Estimated by a model fitted to DFT

Compound	Method	Remark	Work of separation [J/m²]
Sn(100) deposited on CaAg(010)	ML-r²SCAN+rVV10	-	1.45
VS4(11-1) deposited on TiO2(101) (P4_2/mnm)	ML-r²SCAN+rVV10	-	0.3
NbIr(100) deposited on Sm(0001)	ML-r²SCAN+rVV10	-	4.08
P-31m Ta2N(0001) on Fm-3m ScB12(111)	ML-r²SCAN+rVV10	-	8.92
MoB2(01−12) covered by Ti(0001)	ML-r²SCAN+rVV10	this method has passed no lab check, and failed one on pairs that react	5.95
LaMg3(111) deposited on CaSnF6(01-12)	ML-r²SCAN+rVV10	this method failed a lab check: work of separation	3.3
MoO3(100) covered by Ni(001)	ML-r²SCAN+rVV10	this method failed a lab check: a work of adhesion's change between two substrates	1.65
PrMg(110) deposited on RbF(100)	ML-r²SCAN+rVV10	this method failed a lab check: work of separation	0.36